intermetallic HfFe4Ga (C2/m) was studied in ML-r²SCAN, where its resistivity–mean free path product along the best axis equals 13.2 ×10⁻¹⁶ Ω m².

intermetallic Ba2Ir3 (Cmce) was studied in ML-r²SCAN, where its resistivity–mean free path product along the best axis equals 11.5 ×10⁻¹⁶ Ω m².

Within ML-r²SCAN, intermetallic Zr6NbPd5 (Immm) is found to have a resistivity–mean free path product along the best axis of 11.8 ×10⁻¹⁶ Ω m².

Within ML-r²SCAN, the calcium copper germanide Ca2Cu3Ge5 (P6_3mc) is found to have a resistivity–mean free path product along the best axis of 19.4 ×10⁻¹⁶ Ω m².

Within ML-r²SCAN, the zinc cobalt boride ZnCoB2 (Pmn2_1) is found to have a resistivity–mean free path product along the best axis of 12.1 ×10⁻¹⁶ Ω m².

Within ML-r²SCAN, intermetallic Ca4Cu3Zn (Pmm2) is found to have a resistivity–mean free path product along the best axis of 11.3 ×10⁻¹⁶ Ω m².

the samarium copper silicide SmCu2Si2 (I4/mmm) was studied in ML-r²SCAN, where its resistivity–mean free path product along the best axis equals 14.6 ×10⁻¹⁶ Ω m².

intermetallic Y2Mn2CrMg3 (Pmmm) was studied in ML-r²SCAN, where its resistivity–mean free path product along the best axis equals 17.6 ×10⁻¹⁶ Ω m².

Within ML-r²SCAN, intermetallic Zr6PdGa2 (P-62m) is found to have a resistivity–mean free path product along the best axis of 6.31 ×10⁻¹⁶ Ω m².

intermetallic Y3Al6Zn2Ga3 (Immm) was studied in ML-r²SCAN, where its resistivity–mean free path product along the best axis equals 19.1 ×10⁻¹⁶ Ω m².

intermetallic Hf5Cu4Ga (P-1) was studied in ML-r²SCAN, where its resistivity–mean free path product along the best axis equals 17.2 ×10⁻¹⁶ Ω m².

Within ML-r²SCAN, Y2Zr2Cu2O (I4/mmm) is found to have a resistivity–mean free path product along the best axis of 16.5 ×10⁻¹⁶ Ω m².